Bi2 S3 in Imma, No. 74, temperature: 300 / ML-r2SCAN+rVV10 / Tr(κL)/3 of the isotopically pure material at 300 K (BTE, r2SCAN functional): 1.45 W/(m·K)
tetragonal Mo2N(001) grown on cubic LaSn3(100) / ML-r2SCAN+rVV10 (remark: this method failed a lab check) / work of separation per unit area: 2.35 J m-2
C2 Ce1 Co1 in Cc, No. 9 / ML-r²SCAN / predicted energy gap: 0.00 eV
β-Ga1.25Al0.75O3/β-AlGa0.5In0.5O3 heterostructure on a (−201) β-Al0.25In1.75O3 substrate / an ML model of a dielectric-dependent hybrid+SOC (remark: this method failed a lab check) / conduction-band offset (β-AlIn0.5Ga0.5O3 minus β-Al0.75Ga1.25O3): -0.05 eV
Cu1 P1 Zn1 in P-62m, No. 189 / ML-r²SCAN / shear modulus: 35.8 GPa
As3 Si1 Zr4 in P-6m2, No. 187 / ML-GGA-PBEsol / E_f: -1.12 eV atom⁻¹
LiMn9Cr4Si2O30 in P-1, (111) surface, from the bulk band edges / ML-HSE / VBM depth below vacuum: 7.61 eV
a-Mg0.69Si0.16Ba0.15O1.16 / ML-r2SCAN+rVV10 (remark: a learned potential made the glass) / Young's modulus E: 91 GPa
La2 O3 in P-3m1, No. 164, point defect F_O, in the growth regime where the defect forms most readily / ML-r2SCAN with HSE06 band edges (remark: further charges may be stable) / formation energy with the Fermi level at midgap: -1.47 eV
amorphous P71Ga22Ni7 oxide / ML-r2SCAN+rVV10 (remark: a learned potential made the glass) / mass density: 2.89 g/cc
Cu1 Ir1 Nb6 in Pm-3, No. 200 / ML-r²SCAN / shear modulus: 91 GPa
cubic Ti3AlC(100)/trigonal CaIr2P2(10-10) stack / ML-r2SCAN+rVV10 with HSE06 band edges (remark: this method failed a lab check) / n-type barrier height: 0.43 eV
a-Ge0.2As0.59S0.21 / an ML model of a learned potential / mass density: 4.15 g/cc
amorphous titanium lanthanum oxynitride (La/(Ti+La) = 0.3, N/(N+O) = 0.06) / ML-r2SCAN+rVV10 (remark: a learned potential made the glass) / Young's modulus E: 108 GPa
Cu2InVS4 in Ama2, (110) surface / ML-r2SCAN+rVV10 / surface energy per unit area: 0.32 J m-2
Ti13W2O32 in Fmmm, interstitial O / ML-r2SCAN with HSE06 band edges (remark: further charges may be stable) / donor level (+/0) above Ev: 1.09 eV